Estimates for ideal, clean interfaces

## 6H SiC(0001)A with a Cu2O(111) overlayer
surrogate r2SCAN+rVV10 results
work of separation (WoS): 2.8 J/m²